| crystal | space group | system | theory | result |
|---|---|---|---|---|
| Mg₇Mn₂Zn₃In₃Pd₁₂Pt₃ | P1̄ | - | ML-r²SCAN | G 41.3 GPa |
| Ag | - | dilute Co dopant | ML-r²SCAN | solution energy relative to the elemental solute 1.19 eV |